Machine-learning estimates, not calculations

RuGe(110) grown on GaP(110); ML-r²SCAN+rVV10; work of separation 1.6 J/m²
Y(0001)/Li3PO4(110) interface; ML-r²SCAN+rVV10 (remark: this method failed a lab check: a work of adhesion's change between two substrates); work of separation 0.8 J/m²
Pd(100) grown on Ti(0001); ML-r²SCAN+rVV10; work of separation 5.7 J/m²
MoC(10-11) grown on Zr3O(0001); ML-r²SCAN+rVV10; work of separation 4.6 J/m²
WC(10-10) grown on BeTe(110); ML-r²SCAN+rVV10 (remark: this method failed a lab check: work of separation); work of separation 1.1 J/m²
Pm(0001) grown on TaSe3(10-1); ML-r²SCAN+rVV10; work of separation 2.6 J/m²
Nb(100) grown on MgSe2(100); ML-r²SCAN+rVV10 (remark: this method failed a lab check: work of separation); work of separation 3.4 J/m²
WTe2(001) grown on Ge(110); ML-r²SCAN+rVV10 (remark: this method failed a lab check: work of separation); work of separation 0.4 J/m²
Rh(001)/C49-type TiSi2(001) interface; ML-r²SCAN+rVV10 (remark: this method has passed no lab check, and failed one on pairs that react); work of separation 5.2 J/m²
Al3Sc(111)/N-terminated Ta2N(−12−11) interface; ML-r²SCAN+rVV10 (remark: this method has passed no lab check, and failed one on pairs that react); work of separation 3 J/m²
Cmcm HfTe5(010) on P4/mmm CoPt(001); ML-r²SCAN+rVV10; work of separation 1.6 J/m²
Ta3AlC2(0001) grown on ZnCN2(110); ML-r²SCAN+rVV10 (remark: this method failed a lab check: work of separation); work of separation 1.6 J/m²